Surrogate-model predictions

crystal; symmetry; system; theory; migration barrier [eV]
GeO2; P3121; S migration by the interstitial mechanism, α-quartz, charge -2; ML-r2SCAN; 0.47
cuprite Cu2O; Pn-3m; silicon diffusing interstitially, neutral; surrogate r2SCAN; 0.79
corundum Al2O3; R-3c; tungsten diffusing interstitially, +6 charge state; ML-estimated HSE06; 4.94
β-N4Si3; P6_3/m; titanium diffusing interstitially, +1 charge state; ML-predicted r2SCAN; 0.94
zinc-blende AsGa; F-43m; yttrium diffusing interstitially, +3 charge state; ML-predicted r2SCAN; 1.65
3C-CSi; F-43m; vanadium diffusing interstitially, neutral; ML-predicted r2SCAN; 2.34
BN; F-43m; Pd migration by the interstitial mechanism, zinc-blende, charge +1; ML-predicted r2SCAN; 1.06
ZnSe; F-43m; Sr migration by the interstitial mechanism, zinc-blende, charge +2; ML-r2SCAN; 1.24
ordered zinc-blende As2GaIn; P-4m2; hydrogen diffusing interstitially, -1 charge state; surrogate r2SCAN; 0.72
ZrO2; P42/nmc; Pd migration by the interstitial mechanism, tetragonal, charge +2; ML-r2SCAN; 1.99
zinc-blende GaSb; F-43m; phosphorus diffusing interstitially, neutral; estimated r2SCAN; 0.51
zinc-blende TeZn; F-43m; sulfur–vacancy pair moving on the tellurium sublattice, neutral; estimated HSE06; 2
zinc-blende InP; F-43m; tungsten diffusing interstitially, +6 charge state; ML-estimated r2SCAN; 2.67
rhombohedral AlLaO3; R-3c; hafnium diffusing interstitially, +2 charge state; ML-estimated HSE06; 1.9
wurtzite OZn; P6_3mc; boron diffusing interstitially, -1 charge state; ML-predicted HSE06; 1.44
ordered ferroelectric HfO4Zr; Pc; chromium diffusing interstitially, +3 charge state; estimated r2SCAN; 2.6
zinc-blende SZn; F-43m; tungsten diffusing interstitially, neutral; surrogate r2SCAN; 1.12
monoclinic HfO2; P2_1/c; phosphorus diffusing interstitially, +3 charge state; ML-estimated r2SCAN; 2.51
MgO; Fm-3m; Cr migration by the interstitial mechanism, rock-salt, charge +2; ML-estimated r2SCAN; 0.7
wurtzite GaN; P6_3mc; rhenium–vacancy pair moving on the gallium sublattice, -2 charge state; surrogate r2SCAN; 2.64
Sc2O3; Ia-3; Pd migration by the interstitial mechanism, bixbyite, charge 0; estimated r2SCAN; 0.82
zinc-blende AlAs; F-43m; zirconium diffusing interstitially, neutral; estimated r2SCAN; 1.79
α-quartz O2Si; P3_221; hydrogen diffusing interstitially, -1 charge state; ML-predicted r2SCAN; 0.83
fcc Pt; Fm-3m; selenium–vacancy pair moving on the platinum sublattice; ML-estimated r2SCAN; 0.96